ML-DFT-r2SCAN predicts that Y2AuSi (space group P4/mmm) has a lowest unscreened intraband plasma energy over electric-field directions of 3.72 eV.

ML-DFT-r2SCAN predicts that Sr8Mg52Zn3AgIr3 (space group P4/mmm) has a lowest unscreened intraband plasma energy over electric-field directions of 2.85 eV.

ML-DFT-r2SCAN gives Sr2Pd3InPt4 (space group P-4m2) a lowest unscreened intraband plasma energy over electric-field directions of 2.81 eV.

ML-DFT-r2SCAN predicts that VFeRu2 (space group Fm-3m) has a lowest unscreened intraband plasma energy over electric-field directions of 3.52 eV.